## strontium yttrium beryllium silicide Sr3YBe4Si4 [P-3m1, trigonal]
ML-r2SCAN results
predicted Eg: 0.0 eV

## scandium bismuth selenide Sc2BiSe [P6_3/mmc, hexagonal], single Se ↔ Sc site swap, charge: 0
ML-r2SCAN+rVV10 results
swap energy ΔE_swap for two nearby atoms: 6.2 eV

## Al2Fe4CoNi [P4mm]
ML-r2SCAN results
predicted Eg: 0.0 eV

## intermetallic La2CuAuAl6 [P-1, triclinic]
ML-r2SCAN results
remark: without LO-TO splitting
highest Γ-point phonon frequency: 351 1/cm

## InSb(110) on top of cubic GaN(111)A
ML-r2SCAN+rVV10 with HSE06 band edges results
hole barrier from InSb into GaN: 2.0 eV

## β-AlGaO3/β-AlxIn1−xGaO3 (x = 0.5) heterostructure grown on β-In0.25Ga1.75O3(010)
an ML model of a dielectric-dependent hybrid+SOC results
remark: this method failed a lab check
electron barrier from β-AlGaO3 into β-Al0.5In0.5GaO3: -1.1 eV

## ordered Sr0.5Ca0.5TeF6 [Fm-3m, cubic]
ML-r2SCAN results
ΔEf: -2.9 eV per atom

## K2Zn(H2P2O7)2·2H2O [P-1, triclinic], aluminum incorporated on the zinc sublattice, at the chemical potential limit most favorable to the defect
ML-r2SCAN with HSE06 band edges results
remark: further charges may be stable
defect formation energy at mid-gap: 0.7 eV

## ThS [Pm-3m]
ML-r2SCAN+rVV10 results
bulk modulus K: 124 GPa

## ML h-BN/Ga(010) interface
ML-r2SCAN+rVV10 with HSE06 band edges results
remark: this method failed a lab check
φBn: 3.3 eV

## CoAsTe [Pbca]
ML-HSE06 results
predicted Eg: 0.8 eV

## glassy Bi38Ga9Te42Se11
ML-r2SCAN+D3 results
remark: a learned potential made the glass
predicted Eg (without band tails): 1.2 eV

## aluminum sulfide Al2S3 [P6_1, hexagonal], (11-20)-oriented surface, from the bulk band edges
ML-HSE06 results
ionization energy: 7.0 eV

## kanonaite (MnAlSiO5), (110)-oriented surface
ML-r2SCAN results
surface energy per unit area: 0.9 J/m2

## intermetallic Zr3Re5Os [R-3, rhombohedral], (0001)-oriented surface
an ML model of the study of adsorption in HSE06+D4 (starting from r2SCAN's structures) results
ΔE_ads of H (HSE06-D4): -1.0 eV

## amorphous As13Si11Te61Se15
ML-HSE06 results
remark: a learned potential made the glass
predicted Eg (without band tails): 1.5 eV

## In0.5Ga0.5As/AlAs0.75Sb0.25 on GaP0.3125Sb0.6875(001)
ML-HSE06+SOC results
remark: this method failed a lab check
hole barrier from In0.5Ga0.5As into AlAs0.75Sb0.25: 0.2 eV

## beryllium selenide BeSe [F-43m, cubic]
ML-r2SCAN results
effective mass of holes: 0.6 m_0

## Y2Ga9Cu4SiGe5 [P-3m1, trigonal]
ML-HSE06 results
predicted Eg: 0.0 eV

## cesium scandium sulfide CsScS2 [C2/c, monoclinic]
ML-r2SCAN+rVV10 results
effective mass of holes: 2.1 m_0

## titanium ruthenium silicide Ti2Ru3Si [Cmmm, orthorhombic]
ML-r2SCAN results
predicted Eg: 0.0 eV

## SrMgAsF [P4/nmm, tetragonal], (101)-oriented surface, from the bulk band edges
ML-HSE06 results
ionization energy: 4.1 eV

## intermetallic Rh2Pd3Bi4 [I4/m, tetragonal]
ML-r2SCAN+rVV10 results
ΔEf: -0.2 eV per atom

## a-Al2O3–crystalline Zr3NbC4 interface
ML-r2SCAN results
remark: a learned potential made the glass; this method failed a lab check
metal gate effective work function: 4.1 eV

## a-HfO2–PtW interface
ML-r2SCAN results
remark: a learned potential made the glass; this method failed a lab check
metal gate effective work function: 4.4 eV

## Ge1−xSnx (x = 0.125)/Si0.28125Ge0.59375Sn0.125 heterostructure grown on Si0.5Ge0.5(001)
ML-HSE06+SOC results
remark: this method failed a lab check
electron barrier from Ge0.875Sn0.125 into Si0.28125Ge0.59375Sn0.125: 0.0 eV

## FePt(101)/ZrW2(100) junction
ML-r2SCAN+rVV10 results
remark: this method failed a lab check
work of interfacial separation: 4.6 J/m2

## potassium neptunium fluoride K2NpF8 [I4/mmm, tetragonal]
ML-r2SCAN results
remark: without LO-TO splitting
highest Γ-point phonon frequency: 599 1/cm

## intermetallic Sr3Ni3Ga8 [Immm, orthorhombic]
ML-r2SCAN results
predicted Eg: 0.0 eV

## Mg4RuAl8Sn3As16 [I-4m2, tetragonal]
ML-HSE06 results
predicted Eg: 0.9 eV

## BaZr4RuIr3 [P4/nmm], (111) surface
ML-r2SCAN results
E_vac − EF: 3.0 eV

## ZnBe3Se4 [P-43m], P on Se's site
an ML model of the study of a defect (r2SCAN, against HSE06's band edges, with one trapped carrier's self-interaction removed) results
remark: further charges may be stable
E_f(defect) at EF = (EV + EC)/2 for the most favorable chemical potentials: 0.3 eV